Y2NiAl4O10 (space group P21/c) / ML-r2SCAN+U / hole density-of-states effective mass 7.3 m₀
Ba4SeS3 (space group P4/mmm) / ML-r2SCAN / gap to the next-higher conduction band 0.00 eV
Hf2Mn3Co (space group P63/mmc) / ML-r2SCAN / average speed of sound 3.12 km/s
amorphous InHfSiMgOxNy (In:Hf:Si:Mg = 71:13:8:8, O:N = 93:7) / ML-r2SCAN+rVV10 (remark: a learned potential made the glass) / average distance between bonded atoms 2.123 Å
LiBiPo2 (space group R-3m) / ML-r2SCAN+rVV10 shifted to the HSE06 gap / birefringence value (Δn) at λ = 589 nm 0.81
InCsCdSiS4 (space group P1) / ML-r2SCAN / frequency of the strongest IR mode 517 cm^-1
TiRuC2 (space group P-31m) / ML-r2SCAN / ε2 at 0.5 eV excluding the intraband (Drude) term 50
LaNiPdGe2 (space group P4/nmm) / ML-r2SCAN / ε2 at 0.75 eV excluding the intraband (Drude) term 41.1
Y2Pd2B (space group C2/c) / ML-r2SCAN / electronic DOS at the Fermi energy 0.607 per eV per atom
CrSb2Te4Br (space group C2/m) / ML-r2SCAN+rVV10 / cohesive energy with SOC 2.77 eV/atom
MgTiSb2O8 (space group Cmmm) / ML-r2SCAN / predicted smallest direct gap 2.33 eV
Sc2GaSn3 (space group I41/amd) / ML-r2SCAN / cohesive energy with SOC 3.82 eV/atom
KFeCrF6(010) surface (space group C2/c), from the bulk band edges / ML-HSE06 / electron affinity 1.73 eV
Hf3Rh4Al (space group P4/mmm) / ML-r2SCAN / V/N 16.3 Å³/atom
CaLa2O2F4 (space group I4/mmm) / ML-r2SCAN / predicted bandgap volume deformation potential αV -1.50 eV
MgMnPt2 (space group I4/mmm) / ML-r2SCAN / reflectance at 450 nm 58.6 %